ML-r2SCAN predicts that a neutral vacancy on the oxygen sublattice in Ti2GeO2 (C2/m) (O-rich) has a formation enthalpy of 5.20 eV.
ML-r²SCAN+U gives a neutral vacancy on the iron sublattice in SrFeOsO6 (P312) (Fe-rich) a formation enthalpy of 5.71 eV.
ML-r2SCAN predicts that a neutral vacancy on the niobium sublattice in Ti5NbC6 (C2/m) (Nb-rich) has a formation enthalpy of 6.88 eV.
ML-r2SCAN gives a neutral vacancy on the titanium sublattice in ordered Zr0.25Ti0.75N (Pm-3m) (Ti-rich) a formation enthalpy of 2.53 eV.
ML-r2SCAN predicts that a neutral vacancy on the molybdenum sublattice in Ni3Mo4O15 (P-1) (Mo-rich) has a formation enthalpy of 11.01 eV.
ML-r2SCAN predicts that a neutral vacancy on the selenium sublattice in ordered Mg0.75Zn0.25Se (P-43m) (Se-rich) has a formation enthalpy of 4.32 eV.
ML-r2SCAN predicts that a neutral vacancy on the oxygen sublattice in yttrium orthoaluminate (YAlO3) (P-62c) (O-rich) has a formation enthalpy of 6.70 eV.
ML-r2SCAN predicts that a neutral vacancy on the arsenic sublattice in AsRhC (P-62m) (As-rich) has a formation enthalpy of 1.28 eV.
ML-r2SCAN gives a neutral vacancy on the arsenic sublattice in Cr3AsC2 (P63/mmc) (As-rich) a formation enthalpy of 1.22 eV.
ML-r2SCAN gives a neutral Ir vacancy in BaMn9In2Ir5 (Pnma) (Ir-rich) a formation enthalpy of 1.67 eV.
ML-r²SCAN+rVV10 gives a neutral vacancy on the platinum sublattice in PtRhSe4 (P2/m) (Pt-rich) a formation enthalpy of 2.85 eV.
ML-r2SCAN gives a neutral Mn vacancy in MgMnSn (Pnma) (Mn-rich) a formation enthalpy of 0.64 eV.
ML-r²SCAN+rVV10 predicts that a neutral vacancy on the lutetium sublattice in KLuSi2S6 (P21) (Lu-rich) has a formation enthalpy of 8.77 eV.
ML-r2SCAN predicts that a neutral La vacancy in LaSc5Mg4 (P4/mmm) (La-rich) has a formation enthalpy of 1.68 eV.
ML-r²SCAN+rVV10 predicts that a neutral S vacancy in SrMgSi2S6 (I4/mcm) (S-rich) has a formation enthalpy of 2.63 eV.
ML-r2SCAN predicts that a neutral vacancy on the oxygen sublattice in strontium orthosilicate (Sr2SiO4) (P21/c) (O-rich) has a formation enthalpy of 6.10 eV.
ML-r2SCAN gives a neutral vacancy on the nickel sublattice in Zr6NiPd (P4mm) (Ni-rich) a formation enthalpy of 1.46 eV.
ML-r²SCAN+rVV10 predicts that a neutral vacancy on the silver sublattice in Ag2ZnGeTeSe3 (Cm) (Ag-rich) has a formation enthalpy of 0.14 eV.
ML-r2SCAN predicts that a neutral O vacancy in Ag2GaO4 (I41/a) (O-rich) has a formation enthalpy of 0.98 eV.
ML-r2SCAN predicts that a neutral vacancy on the carbon sublattice in Zr2Ga4C5 (R-3m) (C-rich) has a formation enthalpy of -0.49 eV.
ML-r2SCAN gives a neutral Mg vacancy in Mg2Co2In (P4/mbm) (Mg-rich) a formation enthalpy of 1.32 eV.
ML-r2SCAN gives a neutral vacancy on the oxygen sublattice in La3PO3 (C2/m) (O-rich) a formation enthalpy of 6.56 eV.
ML-r2SCAN gives a neutral vacancy on the thulium sublattice in olivine-type Tm2ZnS4 (Tm-rich) a formation enthalpy of 9.80 eV.
ML-r²SCAN+rVV10 predicts that a neutral vacancy on the chlorine sublattice in In2NpCl6 (P42/mnm) (Cl-rich) has a formation enthalpy of 3.07 eV.